According to ML-DFT-HSE06, CsCo4Te4 [Cmmm] has a predicted VBM–CBM gap of 0.13 eV. According to ML-DFT-r2SCAN, a (10-10)-oriented MnFe6P4 surface [P-6m2] has a surface energy of 1.62 J/m^2.